A fitted model's guesses for materials that may not exist:

When Y3Ge5ON9 (Pbcm) is calculated with ML-r²SCAN, the electron mass (along c) is 0.33 m_e.